# Machine-learning estimates for possibly hypothetical materials

When B1 potassium fluoride is calculated with ML-r2SCAN+rVV10 and r2SCAN, the binding energy of the hole polaron is 474 meV.